Surrogate-model predictions (not simulated directly).

ML-r2SCAN predicts that the (110) Sc₃VN₄ surface (Cmmm, orthorhombic) has a work function Φ of 3.22 eV.
ML-r2SCAN gives the (010) surface of CaEuAuSi3 (Fmmm) a work function Φ of 2.34 eV.